Machine-learning estimates, not calculations

## monoclinic HfO2 in P21/c, substitutional Ta on the Hf site next to the Li-on-Hf substitution
ML-predicted HSE06 results
binding energy (positive if they attract) (Li_Hf(-1) + Ta_Hf(+1) → Li_Hf–Ta_Hf(0)): 0.43 eV

## 4H-silicon carbide in #186, complex formed by vanadium replacing Si and Ni at an interstitial site
ML-estimated HSE06 results
binding energy (positive if they attract) (Fermi level at the conduction band's bottom): 0.59 eV